Machine-learning estimates, not calculations

Formula & Theory & Remark & Result \\
\hline
HfZrO$_{4}$(001) [P-1] [baddeleyite (001)] deposited on BiOI(001) [P4/nmm] & ML-predicted r²SCAN+rVV10 & - & work of separation per unit area 0.21 J/m^2 \\
Hf$_{2}$Te(001) [C2/m] deposited on AuSn(0001) [P6$_{3}$/mmc] & ML-predicted r²SCAN+rVV10 & - & work of separation per unit area 1.43 J/m^2 \\
Ag(111) [Fm-3m] deposited on PdCu$_{3}$(100) [Pm-3m] & ML-predicted r²SCAN+rVV10 & - & work of separation per unit area 2.86 J/m^2 \\
Fe$_{4}$N(111) [Pm-3m] deposited on MnPd(110) [P4/mmm] & ML-predicted r²SCAN+rVV10 & - & work of separation per unit area 3.59 J/m^2 \\
F-43m ScPtSb(110) on Pnma GeS(001) & ML-predicted r²SCAN+rVV10 & - & work of separation per unit area 0.94 J/m^2 \\
CuZn(110) on S-ended Ti2SC(0001) (211 MAX structure) & ML-predicted r²SCAN+rVV10 & this method has passed no lab check, and failed one on pairs that react & interface separation energy 1.4 J/m^2 \\
Al(111) bonded to VN(110) (rock salt type) & ML-predicted r²SCAN+rVV10 & this method has passed no lab check, and failed one on pairs that react & interface separation energy 2.69 J/m^2 \\
LuIr$_{2}$(100) [Fd-3m] deposited on Cu$_{2}$ZnSnS$_{4}$(001) [I-4] & ML-predicted r²SCAN+rVV10 & this method failed a lab check: work of separation & work of separation per unit area 3.3 J/m^2 \\